Estimates for ideal, clean interfaces

Calculations on CdI2-type PdTe$_2$(0001) on trigonal Li$_2$CeN$_2$(0001) with ML-predicted r2SCAN+rVV10 (remark: this method failed a lab check: work of separation) yield an ideal work of separation (W$_{sep}$) of 0.7 J/m².
Calculations on a film of Hf(0001) on fluorite-type PbF$_2$(111) with ML-predicted r2SCAN+rVV10 (remark: this method failed a lab check: a work of adhesion's change between two substrates) yield a separation work of 2.5 J/m².